Note: every value here is a machine-learned estimate of the named method's result; none was calculated or measured. Some random noise has been added.

The relaxed separation work (lower of the values for leaving the impurity on the film or on the substrate) that estimated r2SCAN assigns to an interface holding 13.3 atoms of sulfur per square nanometre between Co (0001) and Ga2O3 (100) (β-gallia structure) (remark: not checked against measurements) is about 0.1 J/m².
Turning to Mo-terminated SrMoO3 (001) (cubic perovskite structure) covered first with 12.7 phosphorus atoms per square nanometre and then with Cd (0001) (remark: not checked against measurements), the estimated r2SCAN relaxed work of separation amounts to 0.7 J/m².
The estimated r2SCAN result for the segregation energy (negative when the best interface site is more stable than a site inside the semiconductor) of an interface between Nb3Ge and Ge (110) containing silicon occupying one Ge site (remark: an idealized interface) is -0.3 eV.
In this work, the binding energy of the complex (neutral pair from neutral constituents, energy cost of separating the pair) for the Pd–Cu complex (Pd_i–Cu_Ga) in wurtzite GaN (No. 186) at the estimated HSE06 level is 4.00 eV.
Note that the estimated r2SCAN+rVV10 interfacial work of separation (both surfaces relaxed, impurity retained by the one that binds it more strongly) for the In (101)/CeO2 (111) (fluorite structure) boundary decorated with an amount of boron equivalent to 0.33 ML (remark: this method failed a lab check: a work of adhesion's change between two substrates) is 0.90 J/m².
The value we adopt for the estimated HSE06 Eb (positive if bound) for neutral pair from neutral constituents of a Cl–Se defect pair (Cl(O)–Se(O)) in monoclinic Ga₂O₃ is -0.87 eV.
The entry for a single zinc atom replacing Si placed at the Nb3Ge-on-Si (100) interface (remark: an idealized interface) records the estimated r2SCAN segregation energy per dopant atom as about -2.0 eV.
Checked the estimated HSE06 E_bind (neutral defects, positive = bound) for the (H_{i} + Si_{O}) complex in bromellite (beryllium oxide) and got about 4.8 eV.
Modelling the Pd (001)/MgO (110) (rock salt structure) boundary decorated with 4.0 atoms of titanium per square nanometre (remark: this method failed a lab check: a work of adhesion's change between two substrates) with estimated r2SCAN+rVV10, one finds that the separation energy per unit area (after relaxation, impurity kept on the side that minimizes the energy) is about 2.48 J/m².
For interstitial molybdenum at an interface site in the TiCu2Al/SiGe (110) stack (remark: an idealized interface), the minimum segregation energy (interface minus semiconductor interior, at the most favourable site) expected from estimated r2SCAN is -2.4 eV.
In this work, the relaxed work of adhesion for Tl (0001) deposited over 6.7e14 chlorine atoms per square centimetre on OsB2 (110) (ruthenium diboride structure) (remark: this method has passed no lab check, and failed one on pairs that react) at the estimated r2SCAN+rVV10 level is 0.37 J/m².
With estimated r2SCAN, the dopant segregation energy for boron occupying one Si site at an interface site in the IrGe (MnP type)/Si (111) stack (remark: an idealized interface) is 0.17 eV.
When a vacancy of Cd next to interstitial Cu in zinc-blende CdTe (F-43m) is treated with estimated HSE06, the binding energy (positive if they attract) (between neutral defects) is 2.87 eV.
Entry for Hf on Si's site next to interstitial C in diamond cubic Si (Fd-3m): estimated HSE06 binding energy (positive if they attract) (between neutral defects) = about 2.2 eV.
